# Values estimated by a neural network for real and hypothetical materials (not calculations)

[ML-HSE06] amorphous Ge55S45 (remark: a learned potential made the glass): predicted bandgap without tail states = 1.85 eV
[ML-HSE06] amorphous Si0.66Y0.29Ti0.05O1.05N0.54 (remark: a learned potential made the glass): predicted energy gap including band tails = 3.68 eV
[ML-r2SCAN] amorphous Al0.63Si0.34La0.03O0.89N0.52 (remark: a learned potential made the glass): predicted energy gap including band tails = 3.18 eV
[ML-r2SCAN+D3] amorphous As22Se78 (remark: a learned potential made the glass): predicted bandgap without tail states = 1.60 eV
[ML-r2SCAN+D3] amorphous As25Si11Se48Te16 (remark: a learned potential made the glass): predicted bandgap without tail states = 1.60 eV
[ML-r2SCAN+D3] amorphous Se74Ge26 (remark: a learned potential made the glass): predicted bandgap without tail states = 1.78 eV
[ML-HSE06] amorphous Mg52S48 oxide (remark: a learned potential made the glass): predicted energy gap including band tails = 5.50 eV
[ML-HSE06] amorphous Si0.91Sr0.09O1.06N0.57 (remark: a learned potential made the glass): predicted energy gap including band tails = 4.40 eV
[ML-HSE06] amorphous As69Si19Sb12 (remark: a learned potential made the glass): predicted bandgap without tail states = 1.68 eV
[ML-r2SCAN+D3] amorphous As38Ge14Se35Te13 (remark: a learned potential made the glass): predicted bandgap without tail states = 1.41 eV
[ML-HSE06] amorphous SiO2/Y2O3/Sc2O3-doped Al2O3 (9.5 mol% SiO2, 7.6 mol% Y2O3 and 1.9 mol% Sc2O3) (remark: a learned potential made the glass): predicted energy gap including band tails = 5.31 eV
[ML-r2SCAN+D3] amorphous Ge12As14S74 (remark: a learned potential made the glass): predicted bandgap without tail states = 2.34 eV